Values estimated by a neural network for real and hypothetical materials (not first-principles results):

With ML-DFT (r2SCAN), we obtain for Al$_2$Li$_2$O$_{10}$Si$_3$ (Fdd2, orthorhombic) an elastic tensor component C$_{13}$ of 32 GPa.
Calculations on AgPbSe (Pnma, orthorhombic) with ML-DFT (r2SCAN) yield an elastic tensor component C$_{13}$ of 36 GPa.
Calculations on Mn$_3$Ti (P3m1, trigonal) with ML-DFT (r2SCAN) yield an elastic tensor component C$_{13}$ of 21 GPa.
Calculations on Ga$_2$OsSc$_6$ (P$\bar{6}$2m, hexagonal) with ML-DFT (r2SCAN) yield an elastic tensor component C$_{13}$ of 63 GPa.
Calculations on Mn4PdS8 (C2/m) with ML-DFT (r2SCAN) yield an elastic tensor component C$_{13}$ of 30 GPa.
Calculations on Cd$_3$O$_6$Sc$_2$ (I4/mmm, tetragonal) with ML-r²SCAN+U yield an elastic tensor component C$_{13}$ of 96 GPa.
Calculations on Ir$_2$MnMo (P4/mmm, tetragonal) with ML-DFT (r2SCAN) yield an elastic tensor component C$_{13}$ of 192 GPa.
With ML-DFT (r2SCAN), we obtain for Al$_3$Pt$_4$Zn (I4/mmm, tetragonal) an elastic tensor component C$_{13}$ of 166 GPa.
Calculations on Si3Mo2Ga (P4/mmm) with ML-DFT (r2SCAN) yield an elastic tensor component C$_{13}$ of 118 GPa.
Calculations on Cu$_5$Ir$_4$Sn$_4$ (I4/m, tetragonal) with ML-DFT (r2SCAN) yield an elastic tensor component C$_{13}$ of 140 GPa.
Calculations on Al$_4$CuNi$_3$ (P4/mmm, tetragonal) with ML-DFT (r2SCAN) yield an elastic tensor component C$_{13}$ of 144 GPa.
Calculations on CaMn$_2$PdSi (Imm2, orthorhombic) with ML-DFT (r2SCAN) yield an elastic tensor component C$_{13}$ of 60 GPa.